Within ML-r²SCAN+rVV10, titanium nitride (001) deposited on potassium bromide (110) (remark: this method failed a lab check) is found to have a W_sep of 0.36 J m-2.

A Sb_Si center in Sr2SiSe4 in Pnma, orthorhombic (in the growth that favours it most) was studied in ML-r²SCAN with HSE06 band edges (remark: further charges may be stable), where its E_form (EF at midgap) equals 1.03 eV.

Within ML-r²SCAN+rVV10 with HSE06 band edges, monolayer GaS on Cu(110) (remark: this method failed a lab check) is found to have a ΦBn of 0.51 eV.

Ta alloyed with Cr (T = 600 K) was studied in ML-r²SCAN, where its segregation free energy at grain boundaries (ΔF_seg) equals -0.62 eV.

AlCuSiO4 in R3c, rhombohedral was studied in ML-r²SCAN (remark: without LO-TO splitting), where its ω_max(Γ) equals 1128 cm-1.

Within ML-r²SCAN, the (111) surface of CsRbBa3ReO6 in Pnma (from the bulk band edges) is found to have an IP of 1.72 eV.

Ca3Ni4V(SO4)8 in C2/m was studied in ML-r²SCAN+U, where its shear modulus equals 42.1 GPa.

amorphous SiLaMgOx (Si:La:Mg = 60:27:13) was studied in ML-r²SCAN (remark: a learned potential made the glass), where its formation energy per atom equals -3.16 eV per atom.